According to ML-r2SCAN, amorphous Al58Sc42 oxide (remark: a learned potential made the glass) has an ε(0) of 13.
According to ML-r2SCAN, amorphous Co83Nb10Ti7 oxide (remark: a learned potential made the glass) has an ε(0) of 16.
According to ML-r2SCAN, amorphous 30.5Al$_{2}$O$_{3}$·25.8La$_{2}$O$_{3}$·34.4SiO$_{2}$·9.4TiO$_{2}$ (remark: a learned potential made the glass) has an ε(0) of 13.
According to ML-r2SCAN, a-Na$_{18}$B$_{77}$C$_{5}$ (2.234 g/cm3) (remark: a learned potential made the glass) has an ε(0) of 13.
At the ML-r2SCAN level, amorphous N44Si36Ti20 oxide (remark: a learned potential made the glass) shows an ε(0) of 8.
At the ML-r2SCAN level, amorphous 56.8Al$_{2}$O$_{3}$·12.7B$_{2}$O$_{3}$·22ZnO·8.5BaO (remark: a learned potential made the glass) shows an ε(0) of 8.
According to ML-r2SCAN, amorphous Ge49As18Se33 (remark: a learned potential made the glass) has an ε(0) of 20.
According to ML-r2SCAN, amorphous 57.6In$_{2}$O$_{3}$·11.9Al$_{2}$O$_{3}$·20.3SiO$_{2}$·10.2ZnO (remark: a learned potential made the glass) has an ε(0) of 13.